Crystal, Symmetry, System, Functional, Remark, Result
Be2Si2AsP3, C2, "As-site C (CAs), at the chemical potential limit most favorable to the defect", ML-r2SCAN with HSE06 band edges, further charges may be stable, energy of defect formation with the Fermi level at the gap centre 1.63 eV
K2Cu2TiTe4, P42/mcm, "K monovacancy (VK), at the chemical potential limit most favorable to the defect", ML-r2SCAN+rVV10 with HSE06 band edges, further charges may be stable, energy of defect formation with the Fermi level at the gap centre 0.06 eV
MgZn2Te3, Cc, "Mg-site Co (CoMg), at the chemical potential limit most favorable to the defect", ML-r2SCAN+rVV10 with HSE06 band edges, further charges may be stable, energy of defect formation with the Fermi level at the gap centre 0.41 eV
AlSeP, P3m1, "P-site As (AsP), at the chemical potential limit most favorable to the defect", ML-r2SCAN with HSE06 band edges, further charges may be stable, energy of defect formation with the Fermi level at the gap centre -0.02 eV
Al2Ga14Te12Se7, P-6m2, "F on Te's site, in the growth that favours it most", ML-r2SCAN+rVV10 with HSE06 band edges, further charges may be stable, energy of defect formation with the Fermi level at the gap centre 1.74 eV
Ag2MgSiTe4, I-42m, "H in an interstitial position (H_i), at the chemical potential limit most favorable to the defect", ML-r2SCAN+rVV10 with HSE06 band edges, further charges may be stable, energy of defect formation with the Fermi level at the gap centre 1.57 eV
Cu2MgSiSe3S, Cm, Se-site Ag (AgSe), "an ML model of the study of a defect (r2SCAN, against HSE06's band edges)", further charges may be stable, "formation energy of the defect with the Fermi level at mid-gap, under growth conditions that favour it 2.26 eV"
cuprite (Cu2O), -, "Cu-site Zn (ZnCu), at the chemical potential limit most favorable to the defect", ML-r2SCAN with HSE06 band edges, further charges may be stable, energy of defect formation with the Fermi level at the gap centre 1.68 eV
CdZn2S3, Cc, "Zn-site Bi (BiZn), at the chemical potential limit most favorable to the defect", ML-r2SCAN with HSE06 band edges, further charges may be stable, energy of defect formation with the Fermi level at the gap centre 1.21 eV
Cu2B2SeS3, C2, "Br on Se's site, in the growth that favours it most", ML-r2SCAN with HSE06 band edges, further charges may be stable, energy of defect formation with the Fermi level at the gap centre 2.11 eV
CsRbSn2P2, P21/m, "Zn in an interstitial position (Zn_i), at the chemical potential limit most favorable to the defect", ML-r2SCAN+rVV10 with HSE06 band edges, further charges may be stable, energy of defect formation with the Fermi level at the gap centre 1.94 eV
Hg2SnSiP4, I-4, interstitial H, "an ML model of the study of a defect (r2SCAN, against HSE06's band edges)", further charges may be stable, "formation energy of the defect with the Fermi level at mid-gap, under growth conditions that favour it 1.05 eV"
Ag3VSe2S2, Cmm2, "Se-site N (N_Se), at the chemical potential limit most favorable to the defect", ML-r2SCAN with HSE06 band edges, further charges may be stable, energy of defect formation with the Fermi level at the gap centre 2.82 eV
Ba2SrSn2O7, I4/mmm, Sr monovacancy (VSr), "an ML model of the study of a defect (r2SCAN+rVV10, against HSE06's band edges, with one trapped carrier's self-interaction removed)", further charges may be stable, "formation energy of the defect with the Fermi level at mid-gap, under growth conditions that favour it 2.61 eV"
ZnSnAsP, I212121, "Sn-site Mn (MnSn), at the chemical potential limit most favorable to the defect", ML-r2SCAN with HSE06 band edges, further charges may be stable, energy of defect formation with the Fermi level at the gap centre 0.98 eV
Bi2Si2O7, C2/m, "Bi-site Sn (SnBi), at the chemical potential limit most favorable to the defect", ML-r2SCAN with HSE06 band edges, further charges may be stable, energy of defect formation with the Fermi level at the gap centre 0.53 eV
Cu2In2Te3S, C2, interstitial H, "an ML model of the study of a defect (r2SCAN+rVV10, against HSE06's band edges)", further charges may be stable, "formation energy of the defect with the Fermi level at mid-gap, under growth conditions that favour it 1.71 eV"
antifluorite Mg2C, -, H in an interstitial position (H_i), "an ML model of the study of a defect (r2SCAN, against HSE06's band edges)", further charges may be stable, "formation energy of the defect with the Fermi level at mid-gap, under growth conditions that favour it 0.70 eV"
BeAl3Cd2As3Se15, P1, "Se-on-Be antisite (SeBe), at the chemical potential limit most favorable to the defect", ML-r2SCAN+rVV10 with HSE06 band edges, further charges may be stable, energy of defect formation with the Fermi level at the gap centre 0.90 eV
Hg2CdZnS4, I-42m, "Cd-site Na (NaCd), at the chemical potential limit most favorable to the defect", ML-r2SCAN with HSE06 band edges, further charges may be stable, energy of defect formation with the Fermi level at the gap centre 0.63 eV
Sb2Te3, C2/m, "Sb-site Zr (ZrSb), at the chemical potential limit most favorable to the defect", ML-r2SCAN+rVV10 with HSE06 band edges, further charges may be stable, energy of defect formation with the Fermi level at the gap centre 0.55 eV
Cd2Ge2As3P, C2, "P-site Si (SiP), at the chemical potential limit most favorable to the defect", ML-r2SCAN+rVV10 with HSE06 band edges, further charges may be stable, energy of defect formation with the Fermi level at the gap centre 1.21 eV
Sr2Bi2W3SiO16, P-4, O-site Cl (ClO), "an ML model of the study of a defect (r2SCAN+rVV10, against HSE06's band edges, with one trapped carrier's self-interaction removed)", further charges may be stable, "formation energy of the defect with the Fermi level at mid-gap, under growth conditions that favour it 0.85 eV"
CaZr2TeO8, Cmmm, "Zr-site Nb (NbZr), at the chemical potential limit most favorable to the defect", ML-r2SCAN with HSE06 band edges, further charges may be stable, energy of defect formation with the Fermi level at the gap centre 0.52 eV
Sr2SnS4, Ama2, "Sn-site Pr (PrSn), at the chemical potential limit most favorable to the defect", ML-r2SCAN+rVV10 with HSE06 band edges, further charges may be stable, energy of defect formation with the Fermi level at the gap centre 1.86 eV
CuZn2GaTe4, I-42m, Ga-site vanadium, "an ML model of the study of a defect (r2SCAN, against HSE06's band edges)", further charges may be stable, "formation energy of the defect with the Fermi level at mid-gap, under growth conditions that favour it 0.80 eV"
Y2WO6, P212121, "W-site Nb (NbW), at the chemical potential limit most favorable to the defect", ML-r2SCAN with HSE06 band edges, further charges may be stable, energy of defect formation with the Fermi level at the gap centre 0.83 eV
Tl3TaO4, Imm2, "Ta on Tl's site, in the growth that favours it most", ML-r2SCAN with HSE06 band edges, further charges may be stable, energy of defect formation with the Fermi level at the gap centre 3.20 eV
MgCd3Te4, P-43m, "Te-site Sn (SnTe), at the chemical potential limit most favorable to the defect", ML-r2SCAN+rVV10 with HSE06 band edges, further charges may be stable, energy of defect formation with the Fermi level at the gap centre 2.13 eV
perovskite CaSnO3, -, "Ca-site Mn (MnCa), at the chemical potential limit most favorable to the defect", ML-r2SCAN with HSE06 band edges, further charges may be stable, energy of defect formation with the Fermi level at the gap centre 0.16 eV
Pb2Ti3O8, C2/m, Ti-site Ta (TaTi), "an ML model of the study of a defect (r2SCAN+rVV10, against HSE06's band edges)", further charges may be stable, "formation energy of the defect with the Fermi level at mid-gap, under growth conditions that favour it -0.10 eV"
La3Sb5O12, I-43m, Cl on Sb's site, "an ML model of the study of a defect (r2SCAN, against HSE06's band edges)", further charges may be stable, "formation energy of the defect with the Fermi level at mid-gap, under growth conditions that favour it 2.66 eV"